Surrogate-model predictions for real and hypothetical materials:

SiNpO3 (Pba2)
functional: ML-r2SCAN+U and HSE06
lattice contribution to the static dielectric constant: 8.3

CsK₂Nd(PO₄)₂ (P3̄m1, No. 164)
functional: ML-DFT (r2SCAN)
lattice contribution to the static dielectric constant: 6.5

lanthanum oxide (Fdd2, No. 43)
functional: ML-DFT (r2SCAN)
lattice contribution to the static dielectric constant: 17.8

SnTi2O6 (C2/m)
functional: ML-r2SCAN and r2SCAN+rVV10
lattice contribution to the static dielectric constant: 26.7

BaPbSiO₄ (P2₁2₁2₁, No. 19)
functional: ML-DFT (r2SCAN)
lattice contribution to the static dielectric constant: 11.8

Lu₅Mo₂O₁₂ (Pmn2₁, No. 31)
functional: ML-r2SCAN+U and HSE06
lattice contribution to the static dielectric constant: 12.2

BaIn₂P₂ (R3̄m, No. 166)
functional: ML-r2SCAN and r2SCAN+rVV10
lattice contribution to the static dielectric constant: 6.5

PdZrF6 (R-3)
functional: ML-r2SCAN and HSE06
lattice contribution to the static dielectric constant: 3.75

Cd₂Ge₂AsP₃ (C2, No. 5)
functional: ML-r2SCAN and r2SCAN+rVV10
lattice contribution to the static dielectric constant: 2.28

Cs2S2O7 (C2/c)
functional: ML-DFT (r2SCAN)
lattice contribution to the static dielectric constant: 3.42

NiMnCr2O6 (R3)
functional: ML-r2SCAN+U and HSE06
lattice contribution to the static dielectric constant: 5.4

SrBeGeO₄ (Cm, No. 8)
functional: ML-DFT (r2SCAN)
lattice contribution to the static dielectric constant: 5.9

Ni(CH₄N₂S)₂(SCN)₂ (P1̄, No. 2)
functional: ML-r2SCAN+rVV10 and HSE06
lattice contribution to the static dielectric constant: 1.90

Ba₂AuSb (Fm3̄m, No. 225)
functional: ML-r2SCAN and r2SCAN+rVV10
lattice contribution to the static dielectric constant: 12.0

Ba2MnPtO6 (P-3m1)
functional: ML-r2SCAN+U and HSE06
lattice contribution to the static dielectric constant: 12.0

C₆H₁₀AuCl (P4₁, No. 76)
functional: ML-r2SCAN and r2SCAN+rVV10
lattice contribution to the static dielectric constant: 0.80